Fm-3m LiCl(100) on Fm-3m RbBr(100) / ML-r2SCAN+rVV10 with HSE06 band edges / valence band lineup (LiCl measured from RbBr): -0.91 eV
(100)-oriented Al2PdSr2 surface (space group Immm) / ML-r2SCAN / workfunction: 2.28 eV
amorphous 95.3ZrO2–4.7Al2O3 (mol%) / ML-r2SCAN+rVV10 (remark: a learned potential made the glass) / energy of formation: -3.63 eV atom⁻¹
HfIr3 in contact with Ge (110) / ML-r2SCAN with HSE06 band edges (remark: this method failed a lab check) / n-type barrier height: 0.53 eV
Ag2Ca20In6N3Zn4 (space group Cmcm), neutral missing N atom (v_N), N-rich / ML-r2SCAN / E_f: 2.88 eV
Cr3Si on AlSb(001) / ML-r2SCAN / specific interfacial energy: 2.05 J m-2
ZnMn3N2 (space group P63/mmc) / ML-r2SCAN / predicted band gap E_g: 0.00 eV
AlHo3NiS7 (space group P63) / ML-r2SCAN (remark: 4f levels left out) / predicted band gap E_g: 1.58 eV
La0.5Y0.5ScO3/LaAl0.5Sc0.5O3 on NdScO3(001) / an ML model of a dielectric-dependent hybrid with spin–orbit coupling (remark: this method failed a lab check) / conduction band lineup (LaAl0.5Sc0.5O3 measured from La0.5Y0.5ScO3): -0.01 eV
CSnZr2 (space group P63/mmc) / ML-r2SCAN / mean linear CTE at 300 K: 7.6 ×10⁻⁶ K⁻¹
Mg3Zn3Ag5Au (space group Cmmm) / ML-r2SCAN / E_f: -0.17 eV atom⁻¹
AgScTe2 (space group R-3m), Ag on Sc's site / ML-DD-RSH-CAM (remark: further charges may be stable) / (0/-1) defect level above the top of the valence band: 0.00 eV